formula  space group  functional  absolute value of the hydrostatic piezoelectric charge coefficient [pC/N]
Sr2ZnSbAs  Cmc2_1  ML-r2SCAN+rVV10 and r2SCAN  1.09